Surrogate-model predictions

Y3Al5O12 [Ia-3d], interstitial As, q = +5, garnet by surrogate r2SCAN → kinetic barrier to long-range diffusion 1.82 eV
zircon (ZrSiO4), Si on O's site next to interstitial K by ML-HSE06 → energy released by the reaction Si_O(0) + K_i(+1) → Si_O–K_i(+1) 0.55 eV
CaF2 [Fm-3m], Ga atom occupying a Ca site paired with a N interstitial by ML-estimated HSE06 (remark: shallow levels aren't counted) → ε(+2/+1) above the valence band maximum 3.2 eV
Cu2O, Ru on interstitial sites in the +1 charge state, cuprite by ML-HSE06 → migration energy 0.97 eV